Neural-network predictions for real and hypothetical materials (not calculations).

With ML-DFT-r2SCAN, we obtain for hexagonal In2BAs3O12 (space group P63/m) a gap slope with pressure of 54 meV/GPa. Calculations on ZrCu2F8 (space group C2/m) with ML-r2SCAN+rVV10 yield a gap slope with pressure of -25 meV/GPa.